Source of all values: a machine-learned model estimating the named method's output, not calculations or measurements. Some random noise has been added.

Estimated E_b (positive if bound) for neutral pair from neutral constituents for a complex of a Mn interstitial defect and a Pt-for-Ge substitution in zinc-blende SiGe (modeled as an ordered alloy) (ML-estimated HSE06): 1.30 eV.
In the ML-estimated HSE06 description of Cl substituting for Se next to an adsorbed Zn atom in 1L-WSe2, the binding energy (drop in energy from two distant neutral defects to one neutral pair) is 2.3 eV.
Entry for the defect in Ge made by adding interstitial Ru to a vacancy decorated with two Ga on adjacent substitutional sites: ML-estimated HSE06 capture energy (drop in energy on adding one neutral interstitial to the neutral cluster) = 3.5 eV.
For a defect pair of P on the O site and vanadium on the Si site in hafnon (hafnium orthosilicate), ML-estimated HSE06 gives the association energy (isolated defects minus complex) for neutral pair from neutral constituents as 4.5 eV.
Estimated segregation energy (dopant energy at the best interface site minus that inside the semiconductor) for the Ni_i defect where ErS (relaxed from COD 1527342) meets Si(111) (remark: an idealized interface) (ML-estimated r2SCAN): -0.9 eV.
In the case of the vacancy-dopant cluster As4V in diamond cubic Si (Fd-3m) with a single Pt interstitial attached, the interstitial binding energy (relative to the existing neutral cluster and a distant neutral interstitial, positive if bound) from ML-estimated HSE06 is 2.4 eV.
Result for Mg occupying one Si site at the interface of TiAl2 on Si(110) (remark: an idealized interface), ML-estimated r2SCAN level, interfacial segregation energy (energy at the preferred interface site, taking the semiconductor interior as zero): about -3.0 eV.
We consider La_{Ge}–Ta_{i} in α-germanium, for which the ML-estimated HSE06 binding energy Eb (energy cost of separating the pair) for neutral defects is about 2.2 eV.
Within the ML-estimated r2SCAN approximation, the segregation energy per atom (most stable interface position minus a position inside the semiconductor) for an interstitial Cl atom in the interfacial region of Mo3Si (A15)/Ge(110) (remark: an idealized interface) takes the value about -3.0 eV.
What does ML-estimated HSE06 give for the pair stabilization energy (energy saved by combining two neutral defects into a neutral complex) of the 1NN complex of substitutional Cu on the Te site with an adsorbed Zn atom in 1L-MoTe2? 1.5 eV.
Question: For the complex formed by the silicon vacancy and a fluorine-on-silicon substitution in zinc blende Si₀.₅Ge₀.₅ (F-43m, #216, ordered mixed crystal), what is the binding energy (positive if they attract) (between neutral defects) in ML-estimated HSE06? Answer: 1.4 eV.
For the binding energy (positive if they attract) (between neutral defects) for Zr_Zn-O_i in zinc blende ZnS (No. 216), the ML-estimated HSE06 value is about 5.0 eV.
Turning to Cd(0001) on B-ended AlB2(0001) with S at 9.2 atoms per nm² trapped beneath the film (remark: this method has passed no lab check, and failed one on pairs that react), the ML-estimated r2SCAN+rVV10 relaxed interfacial work of separation amounts to 0.4 J/m^2.
In the case of the V_Ti–Sb_Ti pair in tetragonal strontium titanium oxide (#140), the binding energy Eb (neutral defects, energy cost of separating the pair) from ML-estimated HSE06 is about 3.6 eV.
The ML-estimated r2SCAN prediction for the relaxed adhesion energy (work per area to split the interface, minimized over which surface keeps the impurity) of Al3Sc(111) on B-ended VB2(0001) with a sheet density of 7.8e14 N atoms per cm² trapped beneath the film (remark: not checked against measurements) is 1.5 J/m^2.
For Li on B's site next to interstitial H in h-BN (P63/mmc), we find the ML-estimated HSE06 association energy (isolated defects minus complex) for neutral defects to be about 6.01 eV.
